Machine-learning estimates, not calculations

| Crystal | Space group | Case | Method | Result |
|---|---|---|---|---|
| rhombohedral LaAlO3 | - | substitutional nitrogen on the oxygen sublattice beside barium on the aluminum site | ML-HSE06 | binding energy (positive if they attract) (Ba_Al(+1) + N_O(+3) → Ba_Al–N_O(+4)) 1.57 eV |
| SiC | F-43m | +3 state of vacancy-mediated As_C (V_C partner), 3C | surrogate HSE06 | hopping barrier for long-range diffusion 6.61 eV |
| Nb | Im-3m | vacancy-mediated Sc_Nb (V_Nb partner), bcc | ML-r2SCAN | activation energy for migration 0.97 eV |
| wurtzite ZnO | - | Cu on Zn's site next to Mo on Zn's site | estimated HSE06 | binding energy (positive if they attract) (Cu_Zn(0) + Mo_Zn(+3) → Cu_Zn–Mo_Zn(+3)) 0.17 eV |
| SnO | - | Pd_int [+2], tetragonal | surrogate r2SCAN | activation energy for migration 0.94 eV |
| wurtzite AlN | P63mc | extra, interstitial Ni atom beside an extra, interstitial Li atom | ML-predicted HSE06 | energy released by the reaction Li_i(+1) + Ni_i(-1) → Li_i–Ni_i(0) 1.08 eV |
| wurtzite BeO | - | Fe_Be + V_Be complex carrying total charge -1 | surrogate r2SCAN | hopping barrier for long-range diffusion 2.33 eV |
| C | Fd-3m | As on C's site next to interstitial Fe | ML-estimated HSE06 | energy gain upon As_C(+1) + Fe_i(+1) → As_C–Fe_i(+2) -1.1 eV |